Estimates, from a fitted model

HgSrGeS<sub>4</sub>; ML-estimated band gap; 2.78 eV
Mn<sub>5</sub>Na<sub>4</sub>O<sub>12</sub>; ML-estimated Vickers hardness; 687 HV
Ti2PAlO8; ML-estimated longitudinal velocity; 8.6 km/s
In<sub>7</sub>Zn<sub>2</sub>Gd<sub>3</sub>; ML-estimated volume per atom; 23.5 Å³
ZnZr(TeO3)3; ML-estimated relative permittivity; 9.4
LiHf2N3; ML-estimated band gap; 2.02 eV
KBa<sub>2</sub>Fe<sub>1.8</sub>Co<sub>0.2</sub>N<sub>3</sub>; ML-estimated band gap; 1.39 eV
chromium dinitride; ML-estimated band gap; 1.10 eV
Sn<sub>0.2</sub>TeSb<sub>0.8</sub>; ML-estimated band gap; 0.49 eV
Ge<sub>5</sub>Ta<sub>8</sub>; ML-estimated work function; 4.17 eV
Ag<sub>3</sub>Ga<sub>3</sub>Sc<sub>4</sub>Te<sub>12</sub>; ML-estimated coefficient of thermal expansion; 11 ppm/K
BaNaO<sub>2</sub>; ML-estimated volume per atom; 18.62 Å³